Estimates, from a fitted model

compound | ML-estimated elastic stiffness constant C11 [gigapascals]
B3 Mo1 Rb1 = 270
Mg1 Nb3 = 200
ZnCS3 [R-3c] = 90
Mn₀.₂Pt₃.₈ [Pm3̄m, no. 221] = 320
Fe₀.₅₅Co₀.₄₅ = 260
I4 Mo1 O1 [R3m, no. 160] = 27
Fe₀.₉Co₀.₁ = 220